Neural-network predictions for known or invented materials

When AuSbSn (space group P4/nmm) is calculated with ML-DFT-r2SCAN, the absorptive part of the interband relative permittivity at 2 eV is 26.1.